an ML model of a dielectric-dependent hybrid + spin-orbit coupling gives PbZrO3/KTaO3 on Ba0.5Ca0.5ZrO3(001) (remark: this method failed a lab check) a band offset CBM(second layer) − CBM(first layer) of -0.56 eV.